Estimated by a model fitted to DFT

Q: What does ML-estimated DFT-HSE06 give for C on O's site next to Re on Ga's site in beta-Ga2O3 [C2/m] (remark: shallow levels aren't counted)?
A: The Ec − ε(0/-1) is 0.22 eV.

Task: estimate the ML-DFT-HSE06 result for the N_i–Nb_Zr complex in monoclinic zirconium(IV) oxide [P21/c].
Answer: pairing energy for EF at midgap (> 0 is attractive) 0.56 eV

Task: estimate the estimated DFT-HSE06 result for Ba on In's site next to F on O's site in bixbyite In2O3 [Ia-3].
Answer: pairing energy for Fermi level at the host's own trapped hole's level (> 0 is attractive) 0.16 eV

Q: What does ML-predicted DFT-HSE06 give for the Fe_i–F_i complex in diamond cubic elemental silicon [Fd-3m] (remark: shallow levels aren't counted)?
A: The ε(+1/0) − Ev is 0.33 eV.

Task: estimate the estimated DFT-HSE06 result for Ti on Zr's site next to Y on Hf's site in HfZrO4 [Pc] (an ordered alloy).
Answer: pairing energy for Ti_Zr⁰ + Y_Hf⁰ -> (Ti_Zr–Y_Hf)⁰ (> 0 is attractive) 0.26 eV

Task: estimate the surrogate DFT-HSE06 result for the Cu_C–Ca_C complex in diamond (carbon) (remark: shallow levels aren't counted).
Answer: ε(+1/0) − Ev 1.19 eV

Q: What does surrogate DFT-HSE06 give for the In_Al–F_O complex in alpha-aluminum(III) oxide?
A: The pairing energy for F_O⁻¹ + In_Al⁰ -> (F_O–In_Al)⁻¹ (> 0 is attractive) is 2.01 eV.

Task: estimate the ML-predicted DFT-HSE06 result for the V_S–N_S complex in 2H-moly disulfide [P63/mmc].
Answer: pairing energy for N_S⁰ + V_S⁰ -> (N_S–V_S)⁰ (> 0 is attractive) 0.51 eV

Task: estimate the ML-DFT-HSE06 result for the Hf_Si–Ca_Si complex in alpha-quartz silicon(IV) oxide.
Answer: pairing energy for Ca_Si⁰ + Hf_Si⁰ -> (Ca_Si–Hf_Si)⁰ (> 0 is attractive) 1.28 eV

Task: estimate the ML-estimated DFT-HSE06 result for the Fe_i–Sc_Ga complex in wurtzite gallium mononitride [P63mc] (remark: shallow levels aren't counted).
Answer: ε(+2/+1) − Ev 0.89 eV

Task: estimate the ML-DFT-HSE06 result for the Cl_i–Ge_Y complex in C-type yttrium sesquioxide (remark: shallow levels aren't counted).
Answer: ε(+1/0) − Ev 2.34 eV

Q: What does ML-predicted DFT-r2SCAN give for migration of the Te_Ge–V_Ge pair in Ge (germanium) [Fd-3m] (diamond-cubic, +2 charge state)?
A: The migration barrier is 1.31 eV.

Q: What does ML-estimated DFT-HSE06 give for the V_Si–Au_C complex in 4H-carborundum?
A: The pairing energy for EF at the CBM (> 0 is attractive) is 1.93 eV.

Task: estimate the ML-estimated DFT-HSE06 result for the H_i–S_O complex in rutile tin(IV) oxide.
Answer: pairing energy for S_O⁺⁴ + H_i⁺¹ -> (S_O–H_i)⁺⁵ (> 0 is attractive) -0.9 eV

Q: What does ML-DFT-HSE06 give for As on Ga's site next to Na on Ga's site in zinc-blende GaAs [F-43m]?
A: The pairing energy for As_Ga⁺¹ + Na_Ga⁻² -> (As_Ga–Na_Ga)⁻¹ (> 0 is attractive) is 0.73 eV.

Task: estimate the ML-estimated DFT-HSE06 result for Cl on N's site next to Y on B's site in BN [F-43m].
Answer: pairing energy for neutral defects (> 0 is attractive) 1.1 eV